Please note that all values here are machine-learned estimates of the indicated method's results, not actual calculations or measurements. Some random noise has been added.

We consider the As_O-As_O complex in alpha-quartz SiO2 (P3_221), for which the ML-predicted HSE06 binding energy (positive if they attract) (between neutral defects) is 1.03 eV.
Modelling substitutional bismuth on the oxygen site next to substitutional palladium on the beryllium site in wurtzite beryllium monoxide with ML-predicted HSE06, one finds that the binding energy of the complex (neutral pair from neutral constituents, isolated defects minus complex) is 7.46 eV.
Question: For the Ru–Si complex (RuIn–SiO) in bixbyite In₂O₃ (Ia3̄, #206), what is the binding energy of the complex for neutral defects (> 0 is attractive) in ML-predicted HSE06? Answer: 2.0 eV.
With ML-predicted HSE06, the binding energy (positive if bound) for neutral defects for the Ni_i-W_i complex in monoclinic HfO2 is 0.14 eV.
What does ML-predicted HSE06 give for the binding energy of the complex for neutral pair from neutral constituents (positive means attraction) of a Bi_O-v_O pair in quartz (SiO2) (P3_221, No. 154)? 2.56 eV.
Q: What is the ML-predicted HSE06 pair binding energy (neutral pair from neutral constituents, positive if bound) for a P substitutional on C paired with W in an interstitial position in zinc-blende SiC? A: 1.1 eV.
ML-predicted HSE06 | one cobalt atom adsorbed on the sheet directly beside an adsorbed nitrogen atom in MoTe$_2$ monolayer | neutral complex binding energy | 1.7 eV
With exchange and correlation described by ML-predicted HSE06, the binding energy E_b (neutral pair from neutral constituents, positive means attraction) for the (Naᵢ–Cr_B) defect complex in cubic boron nitride (F4̄3m, cubic) is about 1.30 eV.
The ML-predicted HSE06 value of the Eb (neutral pair from neutral constituents, positive = bound) for P on O's site next to interstitial vanadium in theta-Al2O3 (C2/m) is 4.7 eV.
What does ML-predicted HSE06 give for the complex binding energy (energy cost of separating the pair) for neutral defects of the oxygen–fluorine complex (O_i–F_O) in fluorite CeO2? 1.9 eV.
With the ML-predicted HSE06 functional, the binding energy (positive = bound) for neutral defects for the hafnium-hafnium pair (Hf_i–Hf_i) in TeZn works out to 0.8 eV.
In the ML-predicted HSE06 description of a niobium atom occupying a titanium lattice site complexed with a tellurium atom occupying an oxygen lattice site in anatase (TiO2), the E_bind for neutral defects (positive means attraction) is -0.35 eV.
This section concerns the Al-Zr pair (Al_{Ga}–Zr_{Ga}) in GaN, whose association energy (positive if bound) for neutral defects in ML-predicted HSE06 is 0.8 eV.
The pair stabilization energy (energy saved by combining two neutral defects into a neutral complex) that ML-predicted HSE06 assigns to a defect pair in MoTe$_2$ monolayer with one hydrogen atom in place of a host Mo atom next to tantalum at a site normally held by Te is about 3.2 eV.
Applied to a complex of an O vacancy and a Cr substitutional on N in sinoite (disilicon dinitride oxide), ML-predicted HSE06 gives the Eb (neutral pair from neutral constituents, energy released on pairing) as 2.9 eV.
